Approximate values: calculated results with some random noise added.

The minimum energy found with respect to the nearest pair for charge -1 and defect–defect distance 5.08 Å for phosphorus incorporated on the sulfur sublattice paired with tungsten incorporated on the molybdenum sublattice in 2H-molybdenum disulfide, according to approximate r2SCAN meta-GGA, is about -0.14 eV.
Here the work per unit area to separate the interface into two free surfaces for hexagonal MoSe2(0001) on top of rhombohedral AlF3(10-11) is given by approximate r2SCAN+rVV10 as 0.2 J/m^2.
[approximate HSE06 + SOC] The energy of segregation from the bulk for As for Si in plane 1 (site 1, with 4 Si as neighbours) at a contact of amorphous Ni0.50Si0.50 on Si, sample 3 is about -1.14 eV.
For the complex binding energy (isolated defects minus complex) for Fermi level at the conduction band minimum for Si on Ge's site next to Si on Ge's site in rutile GeO2 (P42/mnm), the approximate HSE06 hybrid DFT value is -0.18 eV.
The value we adopt for the approximate r2SCAN+rVV10 with HSE06 band edges valence band lineup (Bi2Te3 measured from SnSe2) of the 2D heterostructure SnSe2/Bi2Te3 (remark: this method failed a lab check: barrier for holes) is 1.0 eV.
When strontium incorporated on the hafnium sublattice paired with a hydrogen interstitial defect in ferroelectric orthorhombic hafnium oxide is treated with approximate HSE06 hybrid DFT, the metastable (2−/3−) charge transition level below the CBM is 3.86 eV.
Note on nitrogen incorporated on the oxygen sublattice paired with sodium incorporated on the magnesium sublattice in periclase (magnesium oxide): (−/2−) charge transition level above the VBM with approximate r2SCAN meta-GGA is 2.77 eV.
Result for B replacing Ge or Si at the interface between Ge and the Si(111) substrate (impurity sheet density 1.95×10¹⁴ cm⁻²), approximate HSE06 hybrid DFT level, substitutional impurity energy in the bulk of the silicon, referenced to the principal interfacial site: about 0.51 eV.
For the 2D heterostructure BiITe/WSeS (remark: this method failed a lab check: barrier for holes), the valence band lineup (WSeS measured from BiITe) expected from approximate r2SCAN+rVV10 with HSE06 band edges is -0.74 eV.
In the case of the tetragonal InGaP2(001) [zincblende (100)]/cubic MnSe(100) heterojunction, the valence band lineup (InGaP2 measured from MnSe) from approximate r2SCAN+rVV10 with HSE06 band edges is about 0.1 eV.
At the approximate r2SCAN+rVV10 with HSE06 band edges level, the hole barrier height for a cubic ZrN(100)/rhombohedral IrF3(01-12) Schottky contact (remark: this method failed a lab check: a barrier's change between two metals on one substrate) is 0.6 eV.
Note that the approximate r2SCAN meta-GGA metastable (+/0) charge transition level above the VBM for a missing phosphorus atom in zinc-blende indium phosphide is 1.2 eV.
System: the gallium–vacancy pair moving on the indium sublattice in InP (indium phosphide) (F-43m, zinc-blende, q=-3); functional: approximate r2SCAN meta-GGA; highest solute-jump saddle-point energy Esp: about 2.3 eV.
At the approximate r2SCAN meta-GGA level, the segregation energy E_seg from the InP interior for a substitutional Bi impurity (As or P site) at the In0.5Al0.5As/InP(001) interface (impurity sheet density 1.43×10¹⁴ cm⁻²) is about -0.08 eV.
The predicted conduction band lineup (PbTiO3 measured from KTaO3) for KTaO3/PbTiO3 on KTaO3(001) (remark: this method failed a lab check: barrier for electrons), using approximate dielectric-dependent hybrid + SOC, is -0.2 eV.
Next is aluminum incorporated on the hafnium sublattice paired with indium incorporated on the hafnium sublattice in monoclinic hafnium oxide (remark: the host may rearrange around Al_Hf–In_Hf(0)), where approximate HSE06 hybrid DFT puts the complex binding energy (isolated defects minus complex) for neutral defects at 1.8 eV.
The approximate r2SCAN meta-GGA value of the diffusion activation energy Q for Re migration by the vacancy mechanism in Ir (Fm-3m, fcc, on Ir's site, paired with a vacancy of Ir) is 5.2 eV.
The approximate r2SCAN meta-GGA number for the Em in the (1 0 0) plane (upper bound) of hydrogen diffusing interstitially in Si2N2O (disilicon dinitride oxide) (Cmc21, orthorhombic, q=-1) is 1.04 eV.
